Machine-learning estimates for materials that may not exist

crystal  theory  remark  conduction-band offset (second layer minus the first layer) [eV]
interface of SiGe (Ge content 18.75%) with Si on In0.3125Al0.6875P(001)  ML-HSE06 + SOC  this method failed a lab check  -0.13
interface of AlGaN (Al content 25%) with In0.0625Al0.6875Ga0.25N on GaN(0001)  ML-HSE06 + SOC  this method failed a lab check  0.32
interface of CdSe with ZnSe on Hg0.625Mg0.375Te(001)  ML-HSE06 + SOC  this method failed a lab check  0.27
Al0.625Ga0.375P/Al0.5Ga0.5P on GaAs(001)  ML-HSE06 + SOC  this method failed a lab check  0.04
interface of ZnSe with AlAsP (P content 37.5%) on GaAs(001)  ML-HSE06 + SOC  this method failed a lab check  -0.05
MgS0.4375Se0.5625/AlAs0.4375Sb0.5625 on GaSb(001)  ML-HSE06 + SOC  this method failed a lab check  -0.01
interface of InAlAs (In content 62.5%) with InAsP (P content 18.75%) on GaAs0.125Sb0.875(001)  ML-HSE06 + SOC  this method failed a lab check  -0.39
interface of InAs with InAlAs (In content 62.5%) on InP(001)  ML-HSE06 + SOC  this method failed a lab check  0.53
interface of ZnCdSe (Zn content 31.25%) with In0.625Al0.25Ga0.125As0.8125P0.1875 on CdSe0.6875Te0.3125(110)  ML-HSE06 + SOC  this method failed a lab check  -0.13
interface of Si0.03125Ge0.875Sn0.09375 with GaP on InAs(001)  ML-HSE06 + SOC  this method failed a lab check  0.22
interface of AlP with In0.5625Al0.3125Ga0.125P on In0.125Ga0.875As(001)  ML-HSE06 + SOC  this method failed a lab check  0.58
Al0.875Ga0.125As/GaAs0.625P0.375 on GaAs(001)  ML-HSE06 + SOC  this method failed a lab check  0.05
CdSe0.75Te0.25/ZnTe on GaSb(110)  ML-HSE06 + SOC  this method failed a lab check  1.22
interface of InN with AlGaN (Al content 50%) on AlN(10−10)  ML-HSE06 + SOC  this method failed a lab check  1.72
interface of MgS with SiGe (Ge content 12.5%) on Si0.59Ge0.41(001)  ML-HSE06 + SOC  this method failed a lab check  -0.69
interface of InAlAs (In content 50%) with In0.1875Al0.5625Ga0.25Sb on In0.125Al0.875Sb(001)  ML-HSE06 + SOC  this method failed a lab check  0.84
interface of MgSTe (Te content 18.75%) with AlAsP (P content 50%) on GaAs(110)  ML-HSE06 + SOC  this method failed a lab check  -0.33
interface of InGaP (In content 81.25%) with In0.375Al0.0625Ga0.5625P on GaAs(001)  ML-HSE06 + SOC  this method failed a lab check  0.36
interface of In0.375Ga0.625As0.8125P0.1875 with GaP on GaAs(001)  ML-HSE06 + SOC  this method failed a lab check  0.24
GaAs0.5P0.5/MgS0.4375Se0.5625 on GaAs(001)  ML-HSE06 + SOC  this method failed a lab check  0.15
interface of In0.0625Al0.9375As0.0625P0.9375 with Al0.0625Ga0.9375As0.9375P0.0625 on GaAs(001)  ML-HSE06 + SOC  this method failed a lab check  0.31
interface of CdS0.25Se0.375Te0.375 with MgSTe (Te content 75%) on CdSe0.75Te0.25(001)  ML-HSE06 + SOC  this method failed a lab check  1.32
interface of InGaAs (In content 68.75%) with InAsP (P content 56.25%) on GaAs(110)  ML-HSE06 + SOC  this method failed a lab check  0.14
interface of ZnMgSe (Zn content 43.75%) with InAsP (P content 31.25%) on InP(110)  ML-HSE06 + SOC  this method failed a lab check  -0.73
interface of Ge with ZnSeTe (Te content 62.5%) on Ge(001)  ML-HSE06 + SOC  this method failed a lab check  0.43
interface of InPSb (Sb content 37.5%) with InAlP (In content 81.25%) on InP(001)  ML-HSE06 + SOC  this method failed a lab check  0.27
Al0.625Ga0.375N/In0.1875Al0.8125N on AlN(0001)  ML-HSE06 + SOC  this method failed a lab check  -0.59
interface of MgS with InAsP (P content 68.75%) on Al0.875Ga0.125As(001)  ML-HSE06 + SOC  this method failed a lab check  -0.93
interface of InAs with Al0.125Ga0.875As0.0625Sb0.9375 on GaAs(001)  ML-HSE06 + SOC  this method failed a lab check  0.77
interface of SiGe (Ge content 53.125%) with InAlP (In content 31.25%) on GaAs(001)  ML-HSE06 + SOC  this method failed a lab check  0.11
Al0.125Ga0.875N/In0.25Ga0.75N on Al0.5Ga0.5N(0001)  ML-HSE06 + SOC  this method failed a lab check  -0.85
interface of InPSb (Sb content 37.5%) with AlAs on AlAs0.25Sb0.75(001)  ML-HSE06 + SOC  this method failed a lab check  0.35